Values estimated by a neural network for real and hypothetical materials:

CsRbNaSbBr8 (Pc) by ML-r2SCAN+rVV10 => hole effective mass 3.8 mₑ
MnPa2MoO8 (I-4m2) by ML-r2SCAN+U => hole effective mass 2.26 mₑ
Yb2Ho2Ta2W3O20 (Pca21, no. 29) by ML-r²SCAN => hole effective mass 11.7 mₑ
Pr2Sn2O7 (Fd-3m, no. 227) by ML-r²SCAN => hole effective mass 2.02 mₑ
Ba3CaSb2O9 (P2/c, no. 13) by ML-r²SCAN => hole effective mass 4.6 mₑ
K2Li2CaBr6 (C2/m, no. 12) by ML-r2SCAN+rVV10 => hole effective mass 2.13 mₑ
C16H16Tc4O3 (P-1, no. 2) by ML-r2SCAN+rVV10 => hole effective mass 19.1 mₑ
Fe3CrO6 (R-3, no. 148) by ML-r2SCAN+U => hole effective mass 4.6 mₑ
SrMnOSe (P21/m, no. 11) by ML-r²SCAN => hole effective mass 4.1 mₑ
NaLi6AsO6 (R-3m, no. 166) by ML-r²SCAN => hole effective mass 2.50 mₑ
LaTiO3Cl (P21, no. 4) by ML-r²SCAN => hole effective mass 3.3 mₑ
CsTaTeO6 (P-31c, no. 163) by ML-r²SCAN => hole effective mass 4.9 mₑ
C13H16N4O4S (P-1, no. 2) by ML-r2SCAN+rVV10 => hole effective mass 11.1 mₑ
ErCrO3 (Pnma) by ML-r2SCAN+U+rVV10 => ⟨m_h*⟩ 4.1 mₑ
FrCl (Fm-3m, no. 225) by ML-r2SCAN+rVV10 => hole effective mass 2.93 mₑ
Li3(TeO3)(OH) (P21/m, no. 11) by ML-r2SCAN+rVV10 => hole effective mass 3.4 mₑ
Rb2(SH)Cl (P21/m, no. 11) by ML-r2SCAN+rVV10 => hole effective mass 5.6 mₑ
Cu6B12O25 (P1) by ML-r2SCAN+U => hole effective mass 11.4 mₑ
NdAg3Te3 (R-3, no. 148) by ML-r²SCAN => hole effective mass 0.46 mₑ
BiSb3Au2Se3O16 (P21/c) by ML-r²SCAN => hole effective mass 7.4 mₑ
Mn4FeSbO12 (P-1, no. 2) by ML-r2SCAN+U => hole effective mass 5.0 mₑ
AgSe3O2Bi4H3 (P-1) by ML-r2SCAN+rVV10 => hole effective mass 0.75 mₑ
ZrF4·3H2O (P21/c) by ML-r2SCAN+rVV10 => hole effective mass 18.5 mₑ
Cu3Al3Si5Sb8S4 (C2, no. 5) by ML-HSE06 with spin-orbit coupling where it matters, averaged at 300 K, over all directions => ⟨m_h*⟩ (HSE06) 0.36 mₑ